Surrogate-model predictions

Fm-3m GdSb (100)/P6_3/mmc GaSe (0001) stack | ML-estimated r2SCAN+rVV10 (remark: this method failed a lab check: work of separation) | separation work 0.68 J/m²
Fm-3m Co2MnSi (110)/P2_13 ZrOS (100) stack | ML-estimated r2SCAN+rVV10 (remark: this method failed a lab check: work of separation) | separation work 1.92 J/m²
P63/mmc MoSe2(0001) on I-42m Cu2ZnGeSe4(001) | ML-estimated r2SCAN+rVV10 | separation work 0.38 J/m²
P6/mmm LaGa2 (10-12)/I4_1/amd YSi2 (103) stack | ML-estimated r2SCAN+rVV10 | separation work 1.71 J/m²
Fm-3m HoS (100)/Pnma Ru2Si (001) stack | ML-estimated r2SCAN+rVV10 | separation work 2.41 J/m²
P-6m2 MoP(10-10) on Pm-3m ScAl3(100) | ML-estimated r2SCAN+rVV10 | separation work 2.69 J/m²
Cmcm TiSi2 (021)/Im-3m Nb (110) stack | ML-estimated r2SCAN+rVV10 | separation work 3.87 J/m²
I4/mmm TiH2(101) on P21/m HfTe3(001) | ML-estimated r2SCAN+rVV10 | separation work 0.83 J/m²
F-43m AlSb (111)B/P6_3/mmc LiNbO2 (0001) stack | ML-estimated r2SCAN+rVV10 | separation work 0.97 J/m²
P6222 NbGe2(0001) on Pm-3m CuAu3(111) | ML-estimated r2SCAN+rVV10 | separation work 2.53 J/m²
I4/mmm Pt2Si (101)/Pmmn Cu3Ge (001) stack | ML-estimated r2SCAN+rVV10 | separation work 2.31 J/m²
Pm-3n V3Sn (110)/P4/mmm CoPt (100) stack | ML-estimated r2SCAN+rVV10 | separation work 5.6 J/m²